Cu₂CdSiTe₄ (space group I4̄2m), Ga_Si
functional: ML-HSE
remark: further charges may be stable
transition level above valence band (0/-1): 0.03 eV

ordered Cd₀.₅Zn₀.₅SiP₂ (space group Pc), C_P
functional: ML-r2SCAN with HSE06 band edges
remark: further charges may be stable
transition level above valence band (0/-1): 0.07 eV